Estimates, from a fitted model

# ML-estimated bulk modulus [GPa]; ML-estimated melting point T_m [K]; ML-estimated formation enthalpy [eV per atom]; ML-estimated thermal conductivity κ [W/(cm K)]
MnTeO4 | 123 1370 -1.5 0.062
CeRu₄Ge₁₂ | 130 1436 -0.35 0.027
MnMg(CO₃)₂ | 112 1257 -2.1 0.047
LiBGe₃O₈ | 85 1336 -2.2 0.031
Pbcm NdCrSb3 | 83 1294 -0.60 0.08
GdCoO₃ | 177 2041 -2.6 0.056
CSeBrCl₃ | 8.7 289 -0.17 0.009
YAl4Rh | 111 1612 -0.73 0.21